{"formula": "cubic HfO₂(111) grown on monoclinic SrBiO₃(101̄)", "xc": "ML-r²SCAN+rVV10 with HSE06 band edges", "VBM of HfO₂ relative to SrBiO₃ [eV]": -1.55}
{"formula": "monoclinic Lu₂SiO₅(201̄) grown on cubic C(100)", "xc": "ML-r²SCAN+rVV10 with HSE06 band edges", "VBM of Lu₂SiO₅ relative to C [eV]": -2.43}
{"formula": "tetragonal SnO₂(100) grown on tetragonal CuGaS₂(101)", "xc": "ML-r²SCAN+rVV10 with HSE06 band edges", "VBM of SnO₂ relative to CuGaS₂ [eV]": -2.67}
{"formula": "4H SiC(112̄0) grown on tetragonal MgAs₄(103), coincidence cell 3", "xc": "ML-r²SCAN+rVV10 with HSE06 band edges", "VBM of SiC relative to MgAs₄ [eV]": -0.96}
{"formula": "monoclinic LuNbO₄(010) grown on cubic RuS₂(100)", "xc": "ML-r²SCAN+rVV10 with HSE06 band edges", "VBM of LuNbO₄ relative to RuS₂ [eV]": -2.52}
{"formula": "monoclinic B₄C(010) grown on orthorhombic GeS(100)", "xc": "ML-r²SCAN+rVV10 with HSE06 band edges", "VBM of B₄C relative to GeS [eV]": -0.74}
{"formula": "P63/mmc BN(0001) on Pnma SrCO3(001)", "xc": "ML-r²SCAN+rVV10 with HSE06 band edges", "VBM of BN relative to SrCO₃ [eV]": -0.71}
{"formula": "cubic C(110) grown on cubic BaSnO₃(110), coincidence cell 4", "xc": "ML-r²SCAN+rVV10 with HSE06 band edges", "VBM of C relative to BaSnO₃ [eV]": 1.50}
{"formula": "C2/c Y2SiO5(20-1) on I-42d CuInSe2(110)", "xc": "ML-r²SCAN+rVV10 with HSE06 band edges", "VBM of Y₂SiO₅ relative to CuInSe₂ [eV]": -2.93}
{"formula": "Pna21 BeSiN2(010) on P42/n Ag4SiO4(101)", "xc": "ML-r²SCAN+rVV10 with HSE06 band edges", "VBM of BeSiN₂ relative to Ag₄SiO₄ [eV]": -0.43}
{"formula": "Pnma SrZrO3(001) on R-3c Al2O3(0001)", "xc": "ML-r²SCAN+rVV10 with HSE06 band edges", "VBM of SrZrO₃ relative to Al₂O₃ [eV]": 0.51}
{"formula": "hexagonal SrAgP(0001) grown on cubic BaSnO₃(100)", "xc": "ML-r²SCAN+rVV10 with HSE06 band edges", "VBM of SrAgP relative to BaSnO₃ [eV]": 3.24}